Neural-network predictions for possibly hypothetical materials (not first-principles results)

1. Mg4TiC5 [R-3m], (0001) surface: ML-DFT (r2SCAN) E_vac − E_F 3.91 eV
2. Al1 Rh2 Zr2 [Immm, no. 71], (001) surface: ML-DFT-PBEsol E_vac − E_F 3.05 eV
3. Fe2 Nb1 Ru1 [F4̄3m, no. 216], (100) surface: ML-DFT (r2SCAN) E_vac − E_F 3.82 eV
4. Ge8 Yb3 [P1̄, no. 2], (102̄) surface: ML-DFT (r2SCAN) E_vac − E_F 4.08 eV
5. Bi1 La8 Sb5 [I4̄, no. 82], (211) surface: ML-RPBE E_vac − E_F 2.93 eV
6. As2 In2 Mg1 [P6₃/mmc, no. 194], (303̄1) surface: ML-DFT (r2SCAN) E_vac − E_F 4.10 eV
7. In1 Pd2 Ti1 [Fm3̄m, no. 225], (110) surface: ML-DFT (r2SCAN) E_vac − E_F 4.37 eV
8. Ga5 Sr3 [Cmcm, no. 63], (111) surface: ML-DFT (r2SCAN) E_vac − E_F 2.53 eV
9. Fe6 Ga2 O1 [P3̄m1, no. 164], (202̄1) surface: ML-DFT (r2SCAN) E_vac − E_F 4.42 eV
10. Al3 Ru1 Sc4 [Im3̄m, no. 229], (110) surface: ML-DFT (r2SCAN) E_vac − E_F 3.90 eV
11. La3HfO [Pm-3m], (111) surface: ML-r2SCAN+rVV10 E_vac − E_F 3.42 eV
12. Al1 Fe18 Ge4 [C2, no. 5], (401̄) surface: ML-DFT (r2SCAN) E_vac − E_F 4.30 eV
13. Eu2 O1 Y4 [P2₁/m, no. 11], (010) surface: ML-DFT (r2SCAN) E_vac − E_F 2.86 eV
14. PtIr2 [Fm-3m], (100) surface: ML-DFT (r2SCAN) E_vac − E_F 5.54 eV
15. Rh3 Zn5 [P4/mmm, no. 123], (104) surface: ML-DFT (r2SCAN) E_vac − E_F 4.71 eV
16. Au1 Ga7 [R3̄m, no. 166], (022̄1) surface: ML-DFT (r2SCAN) E_vac − E_F 4.27 eV
17. Co3 N2 Ni1 [P1, no. 1], (111̄) surface: ML-DFT (r2SCAN) E_vac − E_F 4.69 eV
18. Ba1 La2 N1 O2 [P3̄m1, no. 164], (011̄2) surface: ML-DFT (r2SCAN) E_vac − E_F 2.20 eV
19. Ca1 In5 [Cmmm, no. 65], (010) surface: ML-DFT (r2SCAN) E_vac − E_F 3.87 eV
20. Au1 Ge5 Ta3 [C2, no. 5], (201̄) surface: ML-DFT-PBEsol E_vac − E_F 4.50 eV
21. Ba3 Sc2 Sn3 [P6₃/mcm, no. 193], (0001) surface: ML-DFT (r2SCAN) E_vac − E_F 2.36 eV
22. TaIr2W [C2/m], (010) surface: ML-DFT (r2SCAN) E_vac − E_F 4.82 eV
23. YZrZn3 [Cmcm], (021) surface: ML-DFT (r2SCAN) E_vac − E_F 3.73 eV
24. Ge3 Ni6 Sr2 [R3̄c, no. 167], (101̄4) surface: ML-DFT (r2SCAN) E_vac − E_F 3.17 eV
25. Cu3 Se4 Ti1 [P4̄3m, no. 215], (100) surface: ML-r2SCAN+D4 E_vac − E_F 5.15 eV
26. Al10 Mn2 Y1 [Cmcm, no. 63], (010) surface: ML-DFT (r2SCAN) E_vac − E_F 4.27 eV
27. Cs1 Mn1 S3 U1 [Cmcm, no. 63], (011) surface: ML-r2SCAN+rVV10 E_vac − E_F 3.37 eV
28. O4 Ru1 Si1 [P1, no. 1], (101) surface: ML-DFT (r2SCAN) E_vac − E_F 6.25 eV
29. RuPdPb [Pnma], (301) surface: ML-DFT-PBEsol E_vac − E_F 4.43 eV
30. Hf4 Ni1 S8 [C2/m, no. 12], (100) surface: ML-DFT (r2SCAN) E_vac − E_F 4.78 eV
31. Ga2 Nd5 Ru4 Th10 [R3̄c, no. 167], (123̄2) surface: ML-DFT (r2SCAN) E_vac − E_F 3.04 eV
32. Ga3 Rh1 Zr2 [P2₁/m, no. 11], (101) surface: ML-DFT (r2SCAN) E_vac − E_F 4.20 eV